Estimates from a network trained on simulations for materials that may not exist (not first-principles results).

[ML-GGA-PBEsol] Ca15Sb3Te10Se3 (space group P4/mmm): phonon-limited resistivity at 300 K = 41.7 μΩ cm
[ML-r2SCAN+rVV10] CsCl-type NdCd(110) covered by orthorhombic InSbS3(001) (remark: this method failed a lab check): work of separation = 1.89 J/m²
[ML-r²SCAN] NbOsB (space group Pbam), B and Os on each other's sites, charge: 0: energy to exchange two nearby atoms = 4.16 eV
[ML-r2SCANh] AlSc2La3O9 (space group P21/c): predicted band gap = 5.48 eV
[ML-r2SCAN+rVV10] In4GeS4 (space group Pa-3): mean lattice thermal conductivity with one isotope of each element at 300 K by the Boltzmann equation in r2SCAN = 4.4 W/(m K)
[ML-r²SCAN] OsNa2Tl3O6 (space group C2/m): formation energy = -1.21 eV/atom
[ML-r2SCAN on a learned potential's paths] Nb3N2 (space group P-31m), V(N) migration, path: the easiest: migration barrier = 2.87 eV
[ML-r2SCAN+rVV10 with HSE06 band edges] hexagonal NbSe2(0001)/hexagonal Si3N4(10-10) contact (remark: this method failed a lab check): electron barrier = 4.46 eV
[ML-r²SCAN] Au3K2 (space group Immm), (112) face: work function = 2.76 eV
[ML-r²SCAN] BaSi2B2O8 (space group Pbcm): shear modulus = 61 GPa
[ML-r2SCAN+rVV10] rhombohedral Sr2NBr(0001) covered by orthorhombic MgSiN2(010) (remark: this method failed a lab check): work of separation = 0.26 J/m²
[ML-r2SCAN+rVV10] Ba2SnS4 (space group P21/c): mean electron effective mass = 0.52 m_e